Estimates for ideal, clean interfaces

Pnma IrGe(011) on Cmc21 Zn2PN3(100); surrogate r²SCAN+rVV10 (remark: this method failed a lab check: work of separation); work of separation: 1.64 J m⁻²
MnPt(001) [P4/mmm]/PtIn2(111) [Fm-3m]; surrogate r²SCAN+rVV10; work of separation: 2.52 J m⁻²
ZnS(0001)A [P63mc] [4H polytype]/Ca2AsI(0001) [R-3m]; surrogate r²SCAN+rVV10; work of separation: 0.69 J m⁻²
MoB2(10-14) [R-3m]/TiB2(10-11) [P6/mmm]; surrogate r²SCAN+rVV10; work of separation: 3.19 J m⁻²
NiB(010) [Cmcm]/NbO(110) [Pm-3m]; surrogate r²SCAN+rVV10; work of separation: 1.64 J m⁻²
MoO2(101) [P42/mnm]/NaBiO3(0001) [R-3]; surrogate r²SCAN+rVV10 (remark: this method failed a lab check: work of separation); work of separation: 2.48 J m⁻²
InGaP2(112) [P-4m2] [zincblende (110)]/Rb2PtCl6(110) [Fm-3m]; surrogate r²SCAN+rVV10; work of separation: 0.32 J m⁻²
Fm-3m PrH2(111) on Im-3m Nb(111); surrogate r²SCAN+rVV10; work of separation: 2.39 J m⁻²
TmTl(111) [Pm-3m]/CdBr2(0001) [P63mc]; surrogate r²SCAN+rVV10 (remark: this method failed a lab check: work of separation); work of separation: 0.95 J m⁻²
P3221 SiO2(10-10) on Fdd2 PtF4(010); surrogate r²SCAN+rVV10; work of separation: 2.51 J m⁻²
CuSbS2(100) [Pnma]/AgAlTe2(110) [I-42d]; surrogate r²SCAN+rVV10; work of separation: 0.36 J m⁻²
NiS(10-11) [R3m]/In(101) [I4/mmm]; surrogate r²SCAN+rVV10; work of separation: 1.36 J m⁻²
TmAu(110) [Pm-3m]/Cr3C2(001) [Pnma]; surrogate r²SCAN+rVV10; work of separation: 3.18 J m⁻²
Tl(0001) bonded to MoB(110) (α-MoB type); surrogate r²SCAN+rVV10 (remark: this method has passed no lab check, and failed one on pairs that react); work of separation: 1.58 J m⁻²
MnIr(112) [P4/mmm]/PtGe2(101) [Pnnm]; surrogate r²SCAN+rVV10; work of separation: 3.18 J m⁻²
Nb4O5(201) [P42/nmc]/Ca3GeO(110) [Imma]; surrogate r²SCAN+rVV10 (remark: this method failed a lab check: work of separation); work of separation: 2.01 J m⁻²